ML estimates for possibly hypothetical materials.

With ML-r2SCAN+U and HSE06, we obtain for ZnAu2SnO6 [R3] an intensity of the strongest IR band of 2068 km/mol.
Calculations on tetragonal NaHoTiO4 [P4/nmm, No. 129] with ML-r2SCAN yield an intensity of the strongest IR band of 2412 km/mol.